## bilayer Mg2Cr2Te5
ML-r2SCAN+rVV10 results
remark: this method failed a lab check
work of adhesion (W$_{ad}$): 0.30 J/m^2

## YCI bilayer
ML-r2SCAN+rVV10 results
remark: this method failed a lab check
work of adhesion (W$_{ad}$): 0.24 J/m^2

## ScSbS$_4$ bilayer
ML-r2SCAN+rVV10 results
remark: this method failed a lab check
work of adhesion (W$_{ad}$): 0.26 J/m^2

## MgTl$_2$S$_4$ bilayer
ML-r2SCAN+rVV10 results
remark: this method failed a lab check
work of adhesion (W$_{ad}$): 0.31 J/m^2